{"formula": "Cr3Lu2O12", "sg": "C2/c, monoclinic", "xc": "ML-DFT (r2SCAN)", "ΘD from the first moment of the phonon DOS [K]": 781}
{"formula": "VClF2", "sg": "C2/m, monoclinic", "xc": "ML-r2SCAN+U", "ΘD from the first moment of the phonon DOS [K]": 516}
{"formula": "LiCa4(BO3)3", "sg": "Ama2", "xc": "ML-DFT (r2SCAN)", "ΘD from the first moment of the phonon DOS [K]": 929}
{"formula": "Ag2ScYCa2S6", "sg": "P3, trigonal", "xc": "ML-DFT (r2SCAN)", "ΘD from the first moment of the phonon DOS [K]": 340}
{"formula": "CuMgO4", "sg": "R-3m, rhombohedral", "xc": "ML-r2SCAN+U+rVV10", "ΘD from the first moment of the phonon DOS [K]": 753}
{"formula": "Ba3Ca2V4O14F2", "sg": "C2/m", "xc": "ML-r2SCAN+U", "ΘD from the first moment of the phonon DOS [K]": 667}
{"formula": "Sn2Bi2S5", "sg": "P-1, triclinic", "xc": "ML-DFT (r2SCAN)", "ΘD from the first moment of the phonon DOS [K]": 265}
{"formula": "Sb2Cl5", "sg": "P2_1/m, monoclinic", "xc": "ML-r2SCAN+rVV10", "ΘD from the first moment of the phonon DOS [K]": 260}
{"formula": "Cs2B3As3H16", "sg": "P2_1/m, monoclinic", "xc": "ML-DFT (r2SCAN)", "ΘD from the first moment of the phonon DOS [K]": 1834}
{"formula": "Ga4BaAs2O12", "sg": "I4/m, tetragonal", "xc": "ML-DFT (r2SCAN)", "ΘD from the first moment of the phonon DOS [K]": 774}
{"formula": "SnSrTeO6", "sg": "P312, trigonal", "xc": "ML-r2SCAN+U", "ΘD from the first moment of the phonon DOS [K]": 718}
{"formula": "Y2Se2S", "sg": "Cmcm, orthorhombic", "xc": "ML-DFT (r2SCAN)", "ΘD from the first moment of the phonon DOS [K]": 298}